A fitted model's guesses for materials that may not exist.

When glassy Al–Si–Hf–Ti–O (21 at.% Al, 7.7 at.% Si, 4.1 at.% Hf, 4.1 at.% Ti and 63.2 at.% O) is calculated with ML-r2SCAN meta-GGA (remark: a learned potential made the glass), the static dielectric constant is 9.5.